Property summary for R3̄ Ba₀.₇₅Eu₂.₂₅Pt₂: ML-estimated lattice constant c, 8.94 Å. Property summary for LaMn₀.₉₇Co₀.₀₃S₃: ML-estimated bandgap, 2.04 electronvolts.